Approximate values: calculated results with some random noise added.

Applied to NdHg(100) on a monoclinic Ga2O3(100) substrate (remark: this method failed a lab check: a barrier's change between two metals on one substrate; 4f levels left out), approximate r2SCAN+rVV10 with HSE06 band edges gives the Schottky barrier Φn as 0.29 eV.
With approximate r2SCAN, the band offset shift (Al0.25Ga0.75N − GaN) for Al0.25Ga0.75N on GaN(0001) with H incorporated interstitially at the interface (2.85 × 10¹⁴ atoms per square centimeter) is -0.1 eV.
At the approximate r2SCAN with HSE06 band edges level, the Schottky barrier Φn for ScNiGa2/6H-SiC(0001) (remark: this method failed its lab check) is 0.5 eV.
The value we adopt for the approximate HSE06 binding energy (> 0 is attractive) for neutral defects of the B-B pair (B_Ge–B_Ge) in zinc-blende Si0.5Ge0.5 (modeled as an ordered alloy) is about -0.75 eV.
